Source of all values: a machine-learned model estimating the named method's output, not calculations or measurements. Some random noise has been added.

The segregation energy (negative when the best interface site is more stable than a site inside the semiconductor) obtained with estimated r2SCAN for O at an interstitial site where EuSi2 meets Si(110) (remark: an idealized interface) is -2.2 eV.
The pairwise binding energy that estimated HSE06 assigns to a single Bi atom replacing Ge and an interstitial B atom on neighbouring sites in SiGe (remark: all defects neutral) is 0.4 eV.
The estimated HSE06 functional places the defect-pair binding energy (all species neutral, positive for attraction) for a pair of adjacent defects in SiGe (F-43m) comprising the Pt_Ge substitutional defect and substitutional Zr on the Si site at about 1.21 eV.
Within the estimated HSE06 approximation, the vacancy-dopant cluster binding energy (amount by which the neutral cluster lies below all its isolated neutral parts) for the Sb4V complex in germanium takes the value 6.1 eV.
If you need the minimum segregation energy (interface minus semiconductor interior, at the most favourable site) for an extra Hf atom between lattice sites in the interfacial region of Li/SiGe(001) (remark: an idealized interface), estimated r2SCAN gives -2.2 eV.
The table lists the estimated HSE06 pairing energy (isolated neutral defects minus neutral pair, positive if bound) for a pair of adjacent defects in AlAs (F-43m) comprising Cu at an interstitial site and an interstitial Ti atom as 1.3 eV.
